Surrogate-model predictions

ML-HSE06 gives a zirconium divacancy in monoclinic ZrO₂ (remark: shallow levels aren't counted) a triple acceptor level (-2/-3) above E_v of 2.15 eV.

ML-estimated HSE06 gives a complex of B replacing Hf and an O interstitial in monoclinic HfO₂ (remark: shallow levels aren't counted) an acceptor level (0/-1) above E_v of 1.66 eV.

surrogate HSE06 gives interstitial Cu diffusion in B1 N1 in P6₃/mmc, #194 (hexagonal, singly negative) a migration barrier of 0.13 eV.

ML-HSE06 predicts that a complex of Ca replacing Y and Ni in an interstitial position in cubic Y₂O₃ in Ia3̄, #206 (remark: shallow levels aren't counted) has a double donor level (+2/+1) above E_v of 0.81 eV.

ML-HSE06 predicts that a complex of Mn in an interstitial position and Mn in an interstitial position in diamond cubic Si in Fd3̄m, #227 has a binding energy ((Mnᵢ-Mnᵢ)• from Mnᵢ× + Mnᵢ•, energy cost of separating the pair) of 1.04 eV.

surrogate r2SCAN gives Mn migration by the vacancy mechanism in TiO2 in P42/mnm (rutile, on Ti's site, paired with a vacancy of Ti, charge -1) a migration barrier of 2 eV.

ML-HSE06 predicts that a complex of Ba replacing Al and Si replacing Al in rhombohedral perovskite LaAlO₃ (remark: shallow levels aren't counted) has a donor level (+1/0) below E_c of 4.12 eV.

ML-HSE06 predicts that Se on O's site next to Ti on Mg's site in MgO in Fm-3m (remark: shallow levels aren't counted) has a donor level (+1/0) below E_c of 1.67 eV.